Neural-network predictions for known or invented materials (not calculations).

Crystal & Symmetry & Case & Theory & Remark & Result \\
\hline
LaSi2 on AlN(0001) & - & - & ML-r²SCAN & - & interface energy 1.45 J/m² \\
InO & I4/mmm & Cl$_{\mathrm{O}}$ defect, growth conditions giving the lowest defect formation energy & ML-r²SCAN with HSE06 band edges & further charges may be stable & formation energy with Fermi level in mid gap 0.84 eV \\
β-Al0.25In0.25Ga1.5O3/β-Al1.5Ga0.5O3 on β-Al1.25In0.5Ga0.25O3(010) & - & - & an ML model of a dielectric-dependent hybrid with spin–orbit coupling & this method failed a lab check & electron barrier from the first layer into the second 1.45 eV \\
Au$_4$GaSnSb$_2$ & I4/mmm & (1 0 1) face & ML-r²SCAN & - & surface energy 0.52 J/m² \\
amorphous At$_8$Ga$_{14}$Sb$_{20}$Te$_{58}$ & - & - & an ML model of a learned potential & - & density 5.66 g/cm³ \\
a-Al$_{0.9}$Zr$_{0.1}$O$_{1.55}$/GaSb heterojunction & - & - & ML-r²SCAN with hybrid band edges & a learned potential made the glass; this method failed a lab check & electron barrier 2.50 eV \\
Cs$_2$SrGeO$_4$ & P2$_1$/c & V$_{\mathrm{Cs}}$ defect, growth conditions giving the lowest defect formation energy & ML-r²SCAN with HSE06 band edges & further charges may be stable & formation energy with Fermi level in mid gap 0.14 eV \\
IrO$_2$(110)–single-layer SnSe interface & - & - & ML-r²SCAN+rVV10 with HSE06 band edges & this method failed a lab check & electron barrier 0.90 eV \\
Fr$_2$MgTe$_2$ & Ibam & - & ML-r²SCAN+rVV10 & - & shear modulus 5.6 GPa \\
Co$_4$Pd & C2/c & (2 1 -1) face & ML-RPBE & - & adsorption energy of H by RPBE -0.35 eV \\
CsZnF$_4$ & P4/mmm & - & ML-HSE & - & predicted band gap 0.05 eV \\
GaP(100)/Ti$_2$Cu$_3$ interface & - & - & ML-r²SCAN & - & interface energy -0.54 J/m² \\
InAs(110)/VPt$_2$ interface & - & - & ML-r²SCAN & - & interface energy 0.88 J/m² \\
Pb$_2$Al$_3$O$_6$ & C2/c & - & ML-r²SCAN & - & predicted band gap 0.00 eV \\
ScSn$_7$P$_4$Pd$_{24}$ & Amm2 & (1 1 3) face & ML-RPBE & - & adsorption energy of CO by RPBE -1.12 eV \\
amorphous Si$_{0.64}$Ta$_{0.21}$Al$_{0.15}$O$_x$N$_y$ (N/(N+O) = 0.2) & - & - & ML-r²SCAN & a learned potential made the glass & predicted gap with tail states 2.75 eV \\
SrSi$_2$O$_2$N$_2$ & Pbcn & (1 1 0) face, from the bulk band edges & ML-r²SCAN & - & ionization potential 5.85 eV \\
KNbO$_3$/CaHf$_{0.25}$Ti$_{0.75}$O$_3$ interface grown on AgNbO$_3$(001) & - & - & an ML model of a dielectric-dependent hybrid with spin–orbit coupling & this method failed a lab check & hole barrier from the first layer into the second 0.10 eV \\
ordered AlAs$_{0.5}$P$_{0.5}$ & P-4m2 & Mg$_{\mathrm{Al}}$ defect, growth conditions giving the lowest defect formation energy & ML-r²SCAN with HSE06 band edges & further charges may be stable & formation energy with Fermi level in mid gap 0.79 eV \\
amorphous B$_{0.66}$Si$_{0.19}$Al$_{0.15}$O$_x$N$_y$ (N/(N+O) = 0.12) & - & - & ML-r²SCAN & a learned potential made the glass & static dielectric constant 4.18 \\
ordered Hf$_{0.2}$Ti$_{0.8}$C & I4/mmm & V$_{\mathrm{C}}^{0}$ defect, C-rich chemical potentials & ML-r²SCAN & - & formation energy 0.45 eV \\
SrCa3In2SnN6 & I-42m & N migration by the vacancy mechanism, charge: -3, path: the easiest & ML-r²SCAN on a learned potential's paths & - & migration barrier 1.16 eV \\
Sc2Al5Ge8 & P42/mmc & (201) surface & ML-r²SCAN & - & work function 4.29 eV \\
LaScNi4 & F-43m & (110) surface & ML-GGA-PBEsol & - & work function 3.49 eV \\